# Predictions of a model fitted to DFT for materials that may not exist (not calculations)

Al5C3N (space group P6_3mc, no. 186), B atom occupying a C lattice site | ML-hybrid DFT (HSE06) (remark: further charges may be stable) | transition level above valence band (0/-1): 0.13 eV
AlP/Al0.125Ga0.875As0.25P0.75 on GaP(001) | ML-HSE06 with spin–orbit coupling (remark: this method failed a lab check) | hole barrier from the first layer into the second: -0.75 eV